Surrogate-model predictions (not simulated directly)

We ran ML-r²SCAN on SrAl$_{2}$Se$_{4}$ (Pnma, no. 62) and found that its ε$_{inf}$ is 5.51.
We ran ML-HSE06 on Y$_{3}$(BO$_{3}$)S$_{3}$ (P$\bar{1}$, no. 2) and found that its ε$_{inf}$ is 5.01.
We ran ML-HSE06 on LiReO$_{4}$ (P4$_{2}$/nmc, no. 137) and found that its ε$_{inf}$ is 2.72.
We ran ML-HSE06 on C$_{15}$H$_{11}$ClO$_{2}$ (P$\bar{1}$, no. 2) and found that its ε$_{inf}$ is 3.04.
When Sr$_{5}$GeAs$_{2}$S$_{4}$ (P2$_{1}$/c, no. 14) is calculated with ML-r²SCAN, the optical dielectric constant calculated with r2SCAN is 5.94.
We ran ML-r²SCAN on AgPb2Nb3O10 (P3m1) and found that its optical dielectric constant calculated with r2SCAN is 5.96.
When La$_{2}$V$_{2}$O$_{7}$ (Fd$\bar{3}$m, no. 227) is calculated with ML-PBEsol+U, the ε$_{inf}$ is 7.18.
We ran ML-r²SCAN+U and HSE06 on FePO$_{4}$ (Cmmm, no. 65) and found that its ε$_{inf}$ is 4.41.
We ran ML-r²SCAN on Sr$_{2}$CaTeO$_{6}$ (I4/m, no. 87) and found that its optical dielectric constant calculated with r2SCAN is 3.45.
We ran ML-r²SCAN and HSE06 on V$_{2}$Cu$_{3}$S$_{4}$O$_{4}$ (P$\bar{1}$, no. 2) and found that its ε$_{inf}$ is 7.06.
We ran ML-HSE06 on PdSnS$_{3}$ (R$\bar{3}$, no. 148) and found that its ε$_{inf}$ is 8.8.
We ran ML-HSE06 on YCo4Au3O12 (Im-3) and found that its ε$_{inf}$ is 7.07.
We ran ML-r²SCAN on K$_{4}$Pr$_{3}$PtAu$_{6}$Br$_{3}$O$_{16}$ (P$\bar{1}$, no. 2) and found that its ε$_{inf}$ is 4.55.
We ran ML-HSE06 on KH$_{5}$P$_{2}$O$_{6}$ (C2/c, no. 15) and found that its ε$_{inf}$ is 2.21.
We ran ML-HSE06 on Mg$_{4}$SnO$_{5}$ (I4, no. 79) and found that its ε$_{inf}$ is 4.10.
We ran ML-HSE06 on ScGaO$_{3}$ (P6$_{3}$/mmc, no. 194) and found that its ε$_{inf}$ is 3.88.
When La4NbBTeO13 (C2/m) is calculated with ML-r²SCAN, the ε$_{inf}$ is 4.13.
When YGa4BiO9 (P21212) is calculated with ML-HSE06, the ε$_{inf}$ is 4.18.
We ran ML-HSE06 on BaNa2SiTe4 (I-42m) and found that its ε$_{inf}$ is 5.84.
We ran ML-r²SCAN on Fr$_{3}$AlGa$_{2}$S$_{6}$ (R3m, no. 160) and found that its optical dielectric constant calculated with r2SCAN is 3.99.
When SnHPO3 (Cc) is calculated with ML-HSE06, the ε$_{inf}$ is 3.33.
We ran ML-r²SCAN on AgCuHgZnCl$_{6}$ (C2, no. 5) and found that its optical dielectric constant calculated with r2SCAN is 3.99.
We ran ML-HSE06 on Hf3H5PbBrO5 (Pnma) and found that its ε$_{inf}$ is 4.74.
When Rb$_{2}$FeCl$_{4}$ (Cmmm, no. 65) is calculated with ML-r²SCAN+U and HSE06, the ε$_{inf}$ is 2.55.
We ran ML-r²SCAN on RbBa$_{2}$BiS (Fmmm, no. 69) and found that its optical dielectric constant calculated with r2SCAN is 6.59.
We ran ML-HSE06 on CaMnIn$_{2}$Cl$_{6}$ (R$\bar{3}$, no. 148) and found that its ε$_{inf}$ is 3.63.
When Na$_{2}$CuP (Pnma, no. 62) is calculated with ML-HSE06, the ε$_{inf}$ is 7.08.
We ran ML-r²SCAN on Ag$_{2}$MgZn$_{3}$Ga$_{2}$S$_{8}$ (P$\bar{3}$m1, no. 164) and found that its optical dielectric constant calculated with r2SCAN is 5.79.
We ran ML-r²SCAN on LaCuTeSe (P2$_{1}$/c, no. 14) and found that its optical dielectric constant calculated with r2SCAN is 11.7.
We ran ML-HSE06 on scheelite-type GdVO$_{4}$ and found that its ε$_{inf}$ is 4.41.
When K$_{2}$SrNb$_{2}$O$_{7}$ (I4/mmm, no. 139) is calculated with ML-HSE06, the ε$_{inf}$ is 3.93.
We ran ML-HSE06 on Mg$_{2}$HfGeO$_{6}$ (P2$_{1}$/c, no. 14) and found that its ε$_{inf}$ is 3.69.